These calculated values have been blurred a little, so none is exact

{"formula": "monoclinic HZO", "sg": "Pc, #7", "case": "yttrium substitutional on zirconium paired with a nitrogen substitutional on oxygen (Y_Zr–N_O), ordered alloy phase", "xc": "approximate HSE06", "binding energy Eb (N_O^{-} + Y_Zr^{-} → (N_O–Y_Zr)^{2-}, energy released on pairing) [eV]": -0.4}
{"formula": "4H-SiC", "sg": "P63mc", "case": "interstitial C next to interstitial N", "xc": "approximate HSE06", "remark": "N_i can rearrange into a lower defect", "binding energy Eb (EF at the VBM, energy released on pairing) [eV]": 2.64}